Learned estimates of DFT results for materials that may not exist

ML-r²SCAN+rVV10 with HSE06 band edges predicts that a Te antisite on the S site in Mg3Te2S in Cc (remark: further charges may be stable) has a (1+/0) level relative to the valence band maximum of 0.2 eV.
ML-r²SCAN with HSE06's shift gives amorphous Ti33Te52S15 (remark: a learned potential made the glass; this method failed a lab check) a predicted Tauc gap energy ET of 1.2 eV.
ML-HSE06 predicts that amorphous Si61La33Ti6 oxynitride with 23% N (remark: a learned potential made the glass) has a predicted Eg including tail states of 3.9 eV.
ML-r²SCAN gives the (10-1) PtFeAl2 surface in P2_1 a workfunction of 4.5 eV.
ML-r²SCAN gives Sc6Rh5Ga in Immm a bulk elastic modulus of 136 GPa.
ML-r²SCAN+U predicts that CrGaSn6Te6W4 in Cmce has a mh of 1.0 m_e.
ML-DD-RSH-CAM predicts that interstitial H in MgHg3Se4 in P-43m (remark: further charges may be stable) has a (1+/0) level relative to the valence band maximum of 1.1 eV.
ML-r²SCAN gives UCoGa in P-62m a plasma frequency ωp of 1.9 eV.
ML-HSE06 with spin–orbit coupling predicts that AlP0.625As0.375/Ga0.5625In0.4375P (substrate: GaAs(110)) (remark: this method failed a lab check) has a conduction band offset of the second layer with respect to the first layer of 0.2 eV.
ML-r²SCAN+D3 predicts that amorphous Ge30Sb6S64 (remark: a learned potential made the glass) has a formation energy per atom of -0.3 eV/atom.
ML-r²SCAN+rVV10 gives Rb2KInF6 in P-1 a formation energy of -3.0 eV/atom.
ML-r²SCAN predicts that Cs2SiTeSeS in C2/m has an optical dielectric constant of 3.6.
ML-r²SCAN+rVV10 predicts that tetragonal CuMnAs (001) on a SiO2 (001) (I-42d) substrate (remark: this method failed a lab check) has an ideal work of separation of 1.8 J/m^2.
ML-r²SCAN+rVV10 with HSE06 band edges gives Fm-3m Al(100) on C2/m AlWO4(20-1) (remark: this method failed a lab check) a barrier height ΦBn of 0.3 eV.
ML-r²SCAN gives Ba2CaMgSi2O8 in P-3m1 a formation energy of -3.3 eV/atom.
ML-r²SCAN gives CsBaY3Mo3N18 in P2_1/c (remark: without LO-TO splitting) a highest Γ-point phonon frequency of 1664 cm⁻¹.
an ML model of a dielectric-dependent hybrid with spin–orbit coupling gives PbZr0.75Ti0.25O3/YInO3 on BaSnO3(001) (remark: this method failed a lab check) a conduction band offset of the second layer with respect to the first layer of 0.6 eV.
ML-r²SCAN+rVV10 predicts that amorphous (SiO2)0.81(K2O)0.131(B2O3)0.06 (remark: a learned potential made the glass) has a mass density (ρ) of 2.2 g/cm3.
ML-r²SCAN+rVV10 with HSE06 band edges gives monolayer BiOBr on Pt(110) (remark: this method failed a lab check) a barrier height ΦBn of -0.2 eV.
ML-r²SCAN+rVV10 gives BaRu2Se5 in P63/mmc a formation energy of -0.8 eV/atom.
ML-r²SCAN+rVV10 gives B2 SmRh (100) on a hexagonal WC (10-11) substrate, lattice match 2 (remark: this method failed a lab check) an ideal work of separation of 4.6 J/m^2.
ML-r²SCAN+rVV10 gives amorphous Zn53La23Si24 oxide (remark: a learned potential made the glass) a Young's modulus of 81 GPa.
ML-r²SCAN+U and HSE06 predicts that CsAlO(PO4) in P2_1/c has a static εr of 5.2.
ML-r²SCAN predicts that Al6Ca2O in Fm-3m has a bulk elastic modulus of 69 GPa.
an ML model of a calculation of effective masses (r²SCAN on HSE06's structure, without spin-orbit coupling) gives TlSrHfTaO6 in F-43m a ⟨mh*⟩ of 1.0 m_e.
ML-r²SCAN gives the (10-1) K27TcIr8O36 surface in C2/m a γ_surf of 0.4 J/m^2.
ML-r²SCAN with HSE06 band edges gives Fe on Zn's site in Sr2ZnN2 in I4/mmm (remark: further charges may be stable) a (0/1−) level relative to the valence band maximum of 1.4 eV.
ML-r²SCAN with HSE06 band edges predicts that a vacancy on the Zr sublattice in Zr2SnGeO8 in P-1 (remark: further charges may be stable) has a (0/1−) level relative to the valence band maximum of 1.6 eV.
ML-r²SCAN+rVV10 predicts that tetragonal Pr2O2Te (101) on an orthorhombic CaSc2O4 (100) substrate (remark: this method failed a lab check) has an ideal work of separation of 1.4 J/m^2.
ML-r²SCAN predicts that Ga4Cu9Ge5 in R-3m has a plasma frequency ωp of 5.6 eV.
ML-r²SCAN gives HgZrN2 in P3m1 an isotopically pure average lattice thermal conductivity at 300 K (r2SCAN, BTE) of 6 W m⁻¹ K⁻¹.
ML-r²SCAN predicts that the (210) surface of MgRh2Si in Fm-3m has a workfunction of 3.9 eV.